# Properties predicted by machine learning for possibly hypothetical materials (not calculations)

## SrMg2S3 (space group P-3m1), at 300 K
ML-r²SCAN results
lattice contribution to thermal conductivity in the isotopically pure limit: 3.7 W/(m·K)

## HfO(C₂O₄) (space group I4̄m2, tetragonal), at 300 kelvin
ML-r²SCAN results
lattice contribution to thermal conductivity in the isotopically pure limit: 5.7 W/(m·K)